Estimated by a model fitted to DFT

Crystal, Functional, Remark, Interfacial cleavage energy [J/m^2]
Os(0001) on TiSi2(111) (C54 structure), ML-estimated r²SCAN+rVV10, "this method has passed no lab check, and failed one on pairs that react", 4.1